# Approximate values from a learned model for materials that may not exist

At the ML-DFT-r2SCAN level, Sc and Ta on each other's sites in ScGeTaO6 (P42nm) (charge: 0) shows an E_f (close antisite pair) of 0.28 eV.
At the ML-r2SCAN with HSE06 band edges level, Si(001) with a TiC overlayer, with interfacial Zn (remark: this method failed a lab check) shows an E_c − E_F at the interface of 0.38 eV.
According to ML-r2SCAN+rVV10, single-layer SnS in contact with Rh(110) has an unrelaxed work of separation W_sep of 3.75 J/m2.
According to ML-r2SCAN+rVV10, Sc5Sn5Te2S10 (C2/m) has an estimated electronic band gap of 0.00 eV.